Calculated results with some random noise added

α-Al2O3, 1NN complex of Mg occupying one Al site with the Al monovacancy / approximate HSE06 (remark: Mg_Al–v_Al(-4) may not be converged; Mg_Al–v_Al can rearrange into a lower defect) / -3/-4 thermodynamic level below the CBM: 5.12 eV
β-Ga2O3, O interstitial immediately neighbouring Ti at a site normally held by Ga / approximate HSE06 / E_C − ε(+2/+1): 3.54 eV